The following values are all machine-learning estimates of the named functional's results, rather than calculations or measurements. Some random noise has been added.

In surrogate HSE06, the stepwise interstitial binding energy associated with a vacant site bordered by three In in substitutional positions in diamond-cubic Ge (Fd-3m) after capturing the Pd interstitial (remark: all defects neutral) is about 1.8 eV.
Entry for a vacancy–bismuth defect pair (Va_Zr–Bi_Hf) in HZO (#7, ordered alloy structure): surrogate HSE06 complex binding energy (energy cost of separating the pair) for neutral pair from neutral constituents = about 2.9 eV.
Evaluating the E_bind (> 0 is attractive) for neutral defects for a nearest-neighbor Al_i–Mn_i pair in anatase titanium dioxide (I41/amd) with surrogate HSE06 gives about -0.69 eV.
Surrogate HSE06 binding energy (neutral pair from neutral constituents, energy cost of separating the pair) for the Sb-Ta pair (Sb_{C}–Ta_{i}) in 3C-CSi: about 0.3 eV.
Checked the surrogate HSE06 total complex binding energy (summed formation energies of the neutral constituents minus that of the neutral cluster) for a vacant site bordered by one P and two B in substitutional positions in diamond cubic Si (Fd-3m) and got about 3.09 eV.
